* Mn2Pt9Ag (P4/mmm): ML-r²SCAN reflectance (650 nm) 67.6 %
* BaSrMg5Sn2Pb (P4/nmm): ML-r²SCAN+rVV10 interband ε2 (1 eV) 5.9
* InZrZn (Fmmm): ML-r²SCAN mean sound speed 3.15 km/s
* ScAgHfS4 (Imma): ML-HSE refractive index 2.60